Surrogate-model predictions

[surrogate r2SCAN+rVV10] Fm-3m Cu(110) on Fm-3m Cs2PtCl6(110) (remark: this method failed a lab check: work of separation): separation work = 0.61 J/m^2
[surrogate r2SCAN+rVV10] film of B2 TiRe(100) on cubic NbO(100): separation work = 7.01 J/m^2
[surrogate r2SCAN+rVV10] film of tetragonal Zr3GeO8(001) on PbFCl-type BaHBr(001): separation work = 0.35 J/m^2
[surrogate r2SCAN+rVV10] Fm-3m LaSb(100) on C2/m TiO(20-1): separation work = 1.15 J/m^2